Values estimated by a neural network for real and hypothetical materials (not simulated directly):

## Al3Sc(111)/TiO2-terminated BaTiO3(001) (cubic perovskite structure) stack
ML-r2SCAN+rVV10 results
remark: this method failed a lab check
work of separation (WoS): 1.7 J/m²